Predictions of a model fitted to DFT for materials that may not exist:

[ML-r²SCAN] Y3PdIn3Si2 (yttrium palladium indium silicide) in P-62m: ωp = 3.18 eV
[ML-r²SCAN] Mo2RhNi5 in Amm2: ωp = 3.10 eV
[ML-r²SCAN] intermetallic Ca3Pd4Al4 in R3m: ωp = 3.68 eV
[ML-r²SCAN] Co3 Cr15 Cs1 Ir22 Si4 in Immm: ωp = 2.33 eV